## tungsten-aluminum-silicon metallic glass (81 at.% W, 15 at.% Al and 4 at.% Si)
ML-r²SCAN results
remark: a learned potential made the glass
density: 16.0 g/cc

## Al2 Mn1 Pd3 (P4/mmm)
ML-r²SCAN results
bare plasma frequency ω_pl: 5.8 eV

## Cu2 Ga1 Pd1 (I4/mmm)
ML-BEEF-vdW results
formation energy from the elements: -0.3 eV/atom

## Ga2 Ti3 V1 (Cmmm)
ML-r²SCAN+rVV10 results
formation energy from the elements: -0.4 eV/atom

## Tl4Ta2S11 (Pca21)
ML-HSE results
estimated VBM–CBM gap: 2.0 eV

## ScAsO4 (I41/amd), Pd on As's site
ML-DD-RSH-CAM results
remark: further charges may be stable
donor level (+1/0) above E_v: 2.4 eV

## In2 Lu8 Nb4 O28 Rh1 Tl1 (P1)
ML-HSE results
estimated VBM–CBM gap: 2.9 eV

## a-SiC0.818 (ρ = 2.208 g/cm³)
ML-r²SCAN+rVV10 results
remark: a learned potential made the glass
Young's modulus (Y): 147 GPa

## Cs1 O1 Te2 Th1 (P21/m)
ML-HSE results
estimated VBM–CBM gap: 1.8 eV

## In2 Sc2 Zn15 (R-3m)
ML-r²SCAN results
formation energy from the elements: -0.2 eV/atom

## Al2 Co1 Ir2 (Immm)
ML-r²SCAN results
estimated VBM–CBM gap: 0.0 eV

## O2 Sc2 Te1 (P63/mmc), scandium self-interstitial
ML-r²SCAN with HSE06 band edges results
remark: further charges may be stable
acceptor ionization energy (0/-1): 1.1 eV

## La2Co3 (P-3m1)
ML-r²SCAN results
intrinsic resistivity at 300 K: 60 uOhm cm

## B12 O54 Pd1 S11 (P1)
ML-r²SCAN+rVV10 results
hole effective mass m_p*: 25 m₀

## CaPb/a-Al2O3, with 4.5 interfacial O atoms per nm²
ML-r²SCAN results
remark: a learned potential made the glass; this method failed a lab check
Φ_m,eff: 3.8 eV

## Ca4 K1 Nd3 O9 (Ama2), carbon incorporated on the oxygen sublattice
ML-HSE results
remark: further charges may be stable; 4f levels left out
donor level (+1/0) above E_v: 2.7 eV